Formula; Space group; Method; Bulk resistivity at room temperature [micro-ohm cm]
PtIr2Sn2; Pmmn; ML-GGA-PBEsol; 21.9
Sc5Ge2As; P4mm; ML-r²SCAN; 73
HfGeH; No. 12; ML-GGA-PBEsol; 18.9
Al15Fe45CoRh3; No. 221; ML-GGA-PBEsol; 35.6